| Crystal | Functional | Shortest film–substrate distance [angstrom] |
|---|---|---|
| P63/mmc Ti3SiC2(0001) on Fm-3m Cu(100), fit 3 | ML-r²SCAN+rVV10 | 2.5 |
| cubic CdTe(110) on cubic GaSb(110) | ML-r²SCAN+rVV10 | 2.7 |
| P213 RhSi(111) on Fm-3m Cs2SnCl6(111) | ML-r²SCAN+rVV10 | 2.3 |
| antifluorite Rh₂P(111) on rhombohedral ZnPdF₆(011̄2) | ML-r²SCAN+rVV10 | 2.0 |
| I41md NbAs(101) on Fm-3m K2Te(111) | ML-r²SCAN+rVV10 | 2.9 |
| tetragonal CuInS₂(110) on rhombohedral LiRhO₂(0001) | ML-r²SCAN+rVV10 | 2.2 |
| hexagonal Re(101̄0) on cubic RbMnF₃(111) | ML-r²SCAN+rVV10 | 2.2 |
| Pnma LaLuO3(100) on F-43m AlP(111)A | ML-r²SCAN+rVV10 | 1.8 |
| cubic MgTe₂(100) on monoclinic HgCdO₂(111̄) | ML-r²SCAN+rVV10 | 2.0 |
| Pm-3m Ba3SnO(100) on Fm-3m TaN(100), fit 2 | ML-r²SCAN+rVV10 | 2.6 |
| SiC(100) (F4̄3m) on monoclinic Al₂Ge₂O₇(100) | ML-r²SCAN+rVV10 | 1.5 |
| t-ZrO₂(001) on tetragonal BaWO₄(101) | ML-r²SCAN+rVV10 | 2.3 |